* NaTa3O8 (P21/c): ML-r²SCANh, of the electrons alone, at long wavelengths index of refraction (n) 2.06
* cubic CaAl2O4 (calcium monoaluminate) (Fd-3m, No. 227): ML-r²SCAN, of the electrons alone, at long wavelengths index of refraction (n) 1.76